compound	symmetry	theory	r2SCAN band gap with spin-orbit coupling [eV]
TlAgSrF<sub>6</sub>	P4<sub>2</sub>nm	ML-r2SCAN with spin–orbit coupling	1.26
SrMoSN<sub>2</sub>	Pmc2<sub>1</sub>	ML-r2SCAN with spin–orbit coupling	1.12